La3Mg2Ga9 [Immm]
functional: ML-r2SCAN
ρ × λ (worst axis): 33.1 ×10⁻¹⁶ Ω m²